A fitted model's guesses for known or invented materials.

- NbSe₂/single-layer ZrS₂ contact: ML-r2SCAN+rVV10 unrelaxed work of separation W_sep 0.25 J/m2
- Mg (101̄0)/single-layer MoSSe (Se side down) contact: ML-r2SCAN+rVV10 unrelaxed work of separation W_sep 0.53 J/m2
- As (011̄2)/single-layer PdSe₂ contact: ML-r2SCAN+rVV10 unrelaxed work of separation W_sep 0.35 J/m2
- Ta₂Se/single-layer SnO contact: ML-r2SCAN+rVV10 unrelaxed work of separation W_sep 0.23 J/m2